(101) Ba1 O4 W1 surface (I4_1/amd), from the bulk band edges by ML-r²SCAN => ionisation energy 5.8 eV
(110) La1 Nb1 O4 surface (C2/c), from the bulk band edges by ML-r²SCAN => ionisation energy 5.3 eV
(101) Ba1 Bi2 Mg2 surface (I4/mmm), from the bulk band edges by ML-HSE06 => ionisation energy 3.8 eV
(310) Ca1 F10 Hg4 surface (I4/m), from the bulk band edges by ML-HSE06 => ionisation energy 9.1 eV
(101) F1 O2 Ta1 surface (P2_12_12_1), from the bulk band edges by ML-HSE06 => ionisation energy 10.4 eV
(0001) ordered W0.5Mo0.5Se2 surface (P-3m1), from the bulk band edges by ML-r2SCAN+rVV10 => ionisation energy 5.1 eV
(001) At1 Se8 Si2 Tb3 surface (C2/c), from the bulk band edges by ML-HSE06 (remark: 4f levels left out) => ionisation energy 6.5 eV
(110) Be1 Mg1 Te2 surface (I-42d), from the bulk band edges by ML-r²SCAN => ionisation energy 5.7 eV